# Neural-network predictions for known or invented materials

an ML model of a dielectric-dependent hybrid+SOC predicts that the La0.5Y0.5InO3/SrSnO3 heterojunction, pseudomorphic on BaZrO3(001) (remark: this method failed a lab check) has a ΔEv (first layer relative to the second layer) of 0.59 eV.
an ML model of a dielectric-dependent hybrid+SOC predicts that SrHfO3/BiGaO3 on SrTiO3(001) (remark: this method failed a lab check) has a ΔEv (first layer relative to the second layer) of -1.34 eV.